Machine-learning estimates, not calculations

Crystal & Method & Remark & Result \\
\hline
cubic LaZn(110) on top of orthorhombic GeS(100) & ML-r2SCAN+rVV10 & this method failed a lab check: work of separation & interface separation energy 1.19 J m-2 \\
hexagonal Ti$_2$AlC(0001) on top of cubic CuBr(111)A & ML-r2SCAN+rVV10 & this method failed a lab check: work of separation & interface separation energy 2.51 J m-2 \\
cubic Mo(111) on top of orthorhombic ScGe(001) & ML-r2SCAN+rVV10 & - & interface separation energy 3.43 J m-2 \\
P63/mmc Hf(10-10) on I4/mmm ZrAl3(001) & ML-r2SCAN+rVV10 & - & interface separation energy 3.44 J m-2 \\
trigonal Mg$_3$Sb$_2$(0001) on top of tetragonal CaHBr(001) & ML-r2SCAN+rVV10 & - & interface separation energy 0.26 J m-2 \\
cubic Pd(100) on top of cubic LaCd(110) & ML-r2SCAN+rVV10 & - & interface separation energy 4.07 J m-2 \\
Fm-3m Al(100) on R-3m HgIn(10-14) & ML-r2SCAN+rVV10 & - & interface separation energy 1.35 J m-2 \\
Pnma CaZrO3(010) on Fd-3m MgAl2O4(100) & ML-r2SCAN+rVV10 & - & interface separation energy 2.29 J m-2 \\
cubic Co$_2$FeAl(100) on top of tetragonal YB$_4$(110) & ML-r2SCAN+rVV10 & - & interface separation energy 4.01 J m-2 \\
P63/mmc Dy(10-10) on Fd-3m HfW2(100) & ML-r2SCAN+rVV10 & - & interface separation energy 3.87 J m-2 \\
orthorhombic SrNbO$_3$(100) on top of monoclinic Nb$_2$Se(100) & ML-r2SCAN+rVV10 & - & interface separation energy 1.64 J m-2 \\
orthorhombic BaPd(010) on top of cubic PrHg(110) & ML-r2SCAN+rVV10 & - & interface separation energy 1.03 J m-2 \\
R-3c Zr3O(10-11) on Fd-3m SrPd2(100) & ML-r2SCAN+rVV10 & - & interface separation energy 2.94 J m-2 \\
monoclinic Co$_2$Al$_9$(001) on top of orthorhombic BaAg$_2$(121) & ML-r2SCAN+rVV10 & - & interface separation energy 1.77 J m-2 \\
Fm-3m HoTe(100) on I41/a ZrGeO4(001) & ML-r2SCAN+rVV10 & this method failed a lab check: work of separation & interface separation energy 1.09 J m-2 \\
cubic Ti$_3$AlC(100) on top of cubic BP(100) & ML-r2SCAN+rVV10 & this method failed a lab check: work of separation & interface separation energy 3.82 J m-2 \\
Pm-3m MgAu(110) on P63/mmc V2AlC(0001) & ML-r2SCAN+rVV10 & - & interface separation energy 3.23 J m-2 \\
tetragonal ZrH$_2$(112) on top of cubic Ag(100) & ML-r2SCAN+rVV10 & - & interface separation energy 1.94 J m-2 \\
F-43m DyNiSb(110) on Pnma LaGaO3(100) & ML-r2SCAN+rVV10 & - & interface separation energy 1.58 J m-2 \\
P63/mmc Ru(10-11) on Pm-3m Sr3SnO(100) & ML-r2SCAN+rVV10 & - & interface separation energy 2.42 J m-2 \\
tetragonal AgInTe$_2$(110) on top of tetragonal InGaSb$_2$(100) [zincblende (110)] & ML-r2SCAN+rVV10 & - & interface separation energy 0.98 J m-2 \\
cubic Na(100) on top of cubic Ni$_3$Ge(111) & ML-r2SCAN+rVV10 & - & interface separation energy 1.42 J m-2 \\
cubic PrN(100) on top of hexagonal AlN(11-20) & ML-r2SCAN+rVV10 & - & interface separation energy 2.46 J m-2 \\
hexagonal Tm(10-10) on top of tetragonal SrMoO$_4$(001) & ML-r2SCAN+rVV10 & this method failed a lab check: work of separation & interface separation energy 2.16 J m-2 \\
cubic HfMo$_2$(110) on top of cubic MnS(100) & ML-r2SCAN+rVV10 & this method failed a lab check: work of separation & interface separation energy 2.46 J m-2 \\
Fm-3m ScSb(100) on Cmcm Y3Ge4(001) & ML-r2SCAN+rVV10 & - & interface separation energy 1.17 J m-2 \\
monoclinic SrGa$_4$O$_7$(001) on top of cubic PbTe(110) & ML-r2SCAN+rVV10 & - & interface separation energy 0.94 J m-2 \\
tetragonal FeNi(101) on top of cubic NbO(100) & ML-r2SCAN+rVV10 & - & interface separation energy 3.87 J m-2 \\
tetragonal Hf$_2$Si(001) on top of cubic Ni(100) & ML-r2SCAN+rVV10 & - & interface separation energy 4.74 J m-2 \\
Al(001) on top of Pb-terminated PbTiO$_3$(100) (tetragonal perovskite type) & ML-r2SCAN+rVV10 & this method failed a lab check: a work of adhesion's change between two substrates & work of interfacial separation per unit area 0.68 J m-2 \\
orthorhombic CaTi$_2$O$_4$(021) on top of rhombohedral MoS$_2$(0001) & ML-r2SCAN+rVV10 & this method failed a lab check: work of separation & interface separation energy 1.59 J m-2 \\
orthorhombic MoGe$_2$(100) on top of cubic Pd(111) & ML-r2SCAN+rVV10 & - & interface separation energy 3.72 J m-2 \\